In place of calculations or measurements, all entries below give a machine-learned model's estimate of what the named method would yield. Some random noise has been added.

Density functional theory with surrogate HSE06 puts the defect-pair binding energy for the Ni interstitial paired with Ge occupying one Si site at nearest-neighbour distance in silicon (remark: all defects neutral) at about 0.2 eV.
Surrogate r2SCAN | S substituting for Si at the interface that SiGe(001) forms with Mo (bcc) (remark: an idealized interface) | solute segregation energy (energy with the dopant at its preferred interface site less that with it in the semiconductor) | -2.8 eV
Using surrogate r2SCAN, we find that the relaxed work of separation for a layer of Co(0001) on a substrate of Ta2O5(100) (B-type pentoxide structure) with N at a coverage of 1/4 ML sandwiched between them (remark: not checked against measurements) is 0.5 J/m².
Surrogate r2SCAN puts the impurity-modified work of separation for the TiN(001)-on-Y2O3(110) (bixbyite structure) interface carrying 7.6e14 atoms/cm² of Zr (remark: not checked against measurements) at 1.62 J/m².
Note that the surrogate HSE06 defect binding energy (pair and separate parts all uncharged, positive means bound) for the nearest-neighbour pair of the S_As substitutional defect and the Ta_i defect in zinc-blende AlAs is 0.3 eV.
For a complex of substitutional H on the O site and substitutional Pt on the Al site at nearest-neighbour separation in rhombohedral LaAlO3, the surrogate HSE06 pairing energy (isolated neutral defects minus neutral pair, positive if bound) is 0.81 eV.
As for P at a site normally held by O in the first coordination shell of interstitial H in GeO2 (P42/mnm), the defect-pair binding energy (all species neutral, positive for attraction) with surrogate HSE06 comes out at 1.8 eV.
In this work, the interfacial segregation energy (energy at the preferred interface site, taking the semiconductor interior as zero) for an interface between LaSe and Si(111) containing Fe at an interstitial site (remark: an idealized interface) at the surrogate r2SCAN level is about -1.0 eV.
Entry for the Ni(111)/Si3N4(0001) (β-silicon nitride structure) interface with 1.2e15 atoms/cm² of O (remark: this method failed its lab check): surrogate r2SCAN+rVV10 relaxed separation energy per unit area = 1.6 J/m2.
Estimated relaxed separation work for Au(001) bonded to ScB2(10-11) (aluminium diboride structure) with an amount of H equivalent to 1/2 ML in between (remark: not checked against measurements) (surrogate r2SCAN): 1.13 J/m².
The surrogate r2SCAN functional places the relaxed separation work for In(101) bonded to Ta2O5(111) (B-type pentoxide structure) with 3.0 atoms of H per square nanometre in between (remark: not checked against measurements) at 0.5 J/m².
Here the incremental interstitial binding energy for a single Mo interstitial held at a vacancy decorated with two N on adjacent substitutional sites in germanium (remark: all defects neutral) is given by surrogate HSE06 as 3.6 eV.
Estimated segregation energy per dopant atom for an extra N atom between lattice sites at the plane of contact between VPd3 (relaxed from COD 2311010) and SiGe(001) (remark: an idealized interface) (surrogate r2SCAN): -1.4 eV.
The work of separation after relaxation obtained with surrogate r2SCAN for the Ni(111)/spinel-type ZnAl2O4(001) boundary decorated with 6.2 atoms of Ti per square nanometre (remark: not checked against measurements) is about 2.02 J/m².
